crystal & symmetry & functional & resistivity ρ at 300 K [micro-ohm cm] \\
\hline
Y5Si3 & P63/mcm & ML-r2SCAN & 132 \\
Sr3Ge5 & Cmcm & ML-r2SCAN & 83 \\
Mg4CuC & Imma & ML-r2SCAN & 13.3 \\
Co$_2$ScYSi$_2$C & P4/mmm & ML-r2SCAN & 29.3 \\
Ni$_9$Nb$_2$Mn$_2$ZrAs & P$\bar{6}$m2 & ML-r2SCAN & 75 \\
Fe$_3$Si$_2$ & R$\bar{3}$m & ML-PBEsol & 62 \\
In$_4$Rh$_5$Li & C2/m & ML-r2SCAN & 6.7 \\
ZnHf$_2$ & I4/mmm & ML-r2SCAN & 31.2 \\
AlRu$_2$B$_2$ & Cmmm & ML-PBEsol & 18.6 \\
ordered Ti$_3$Sb$_{2.5}$P$_{2.5}$Ru$_2$ & R$\bar{3}$m & ML-r2SCAN & 98 \\
Co$_3$FeCrMn$_3$B$_4$ & Pnma & ML-r2SCAN & 67 \\
Sm2NiAu & Fm-3m & ML-r2SCAN & 24.1 \\
Be$_4$MnTi & F$\bar{4}$3m & ML-r2SCAN & 29.0 \\
AlRh$_3$Sc$_2$ & P4/mmm & ML-r2SCAN & 6.1 \\
K2Fe6Bi9 & P-62m & ML-PBEsol & 121 \\
Ni$_3$Ca & R$\bar{3}$m & ML-r2SCAN & 23.0 \\
SnTi$_2$C & R$\bar{3}$m & ML-r2SCAN & 16.2 \\
Mo$_5$B$_2$N$_6$ & C2/m & ML-r2SCAN & 42.5 \\
ZnAu$_2$La$_7$ & Pmmm & ML-r2SCAN & 208 \\
NbMgSn & I4/mmm & ML-r2SCAN & 25.1 \\
WMoB2 & I41md & ML-r2SCAN & 16.6 \\
GaZr$_2$Si & Amm2 & ML-r2SCAN & 21.4 \\
Ga$_3$Cu$_2$ & P$\bar{3}$m1 & ML-r2SCAN & 10.7 \\
LaDyAl2SiHg2Ge & R3 & ML-PBEsol+SOC & 52 \\